# Predictions of a model fitted to DFT (not simulated directly)

According to ML-r²SCAN, a ZrW₂/Ge(001) stack has an interface energy of 0.19 J/m^2.

According to ML-r²SCAN, an YB₁₂/4H-SiC(0001̄) stack has an interface energy of 1.58 J/m^2.

According to ML-r²SCAN, Hf3Si2 on Ge(111) has an interface energy of 0.77 J/m^2.

At the ML-r²SCAN level, a Gd₅Si₃/SiGe(110) stack shows an interface energy of 0.10 J/m^2.

At the ML-r²SCAN level, Lu5Si3 on GaAs(001) shows an interface energy of -0.59 J/m^2.

At the ML-r²SCAN level, a ZrBi/AlN(0001̄) stack shows an interface energy of 1.81 J/m^2.

According to ML-r²SCAN, a HfC/CdSe(101̄0) stack has an interface energy of 0.43 J/m^2.

At the ML-r²SCAN level, a WC/ZnO(0001̄) stack shows an interface energy of 0.08 J/m^2.

At the ML-r²SCAN level, a HfRh/Ge(111) stack shows an interface energy of 0.22 J/m^2.

At the ML-r²SCAN level, an YRh₅/AlP(110) stack shows an interface energy of -0.94 J/m^2.

At the ML-r²SCAN level, VSn2 on diamond(001) shows an interface energy of 4.12 J/m^2.

At the ML-r²SCAN level, a ScCu/Si(110) stack shows an interface energy of -0.55 J/m^2.

At the ML-r²SCAN level, a ZrBi/InGaP₂(001) stack shows an interface energy of -0.14 J/m^2.

At the ML-r²SCAN level, a TiNi₃/AlGaN₂(101̄0) stack shows an interface energy of 1.54 J/m^2.

At the ML-r²SCAN level, a ZrSi/InAlP₂(001) stack shows an interface energy of 0.35 J/m^2.

According to ML-r²SCAN, HfW2 on Si(110), with segregated In has an interface energy of 0.53 J/m^2.